Machine-learning estimates, not calculations

Compound & Theory & Remark & Result \\
\hline
Y4C5 (010) with a Co2AlSi2 (11-20) overlayer & ML-r2SCAN+rVV10 & - & work of interfacial separation 2.6 J m⁻² \\
O-terminated delafossite-structured PtCoO2 (0001) covered by Rh (001) & ML-r2SCAN+rVV10 & this method has passed no lab check, and failed one on pairs that react & work of separation (WoS) 3.2 J m⁻² \\
ZrO2-terminated cubic perovskite-structured BaZrO3 (001) covered by La (001) & ML-r2SCAN+rVV10 & this method failed a lab check: a work of adhesion's change between two substrates & work of separation (WoS) 1.7 J m⁻² \\
BeP2 (110) with a NaMgF3 (010) overlayer & ML-r2SCAN+rVV10 & - & work of interfacial separation 0.4 J m⁻² \\
SiC (111)A [F-43m] with a RuAs2 (001) overlayer & ML-r2SCAN+rVV10 & - & work of interfacial separation 3.4 J m⁻² \\
CaZn2As2 (10-11) with an orthorhombic CsPbBr3 (010) overlayer & ML-r2SCAN+rVV10 & - & work of interfacial separation 0.5 J m⁻² \\
I4/mcm Ta2Si(211) on Fm-3m TaC(100) & ML-r2SCAN+rVV10 & - & work of interfacial separation 2.9 J m⁻² \\
Ag3PSe4 (010) with a Re (10-10) overlayer & ML-r2SCAN+rVV10 & this method failed a lab check: work of separation & work of interfacial separation 2.2 J m⁻² \\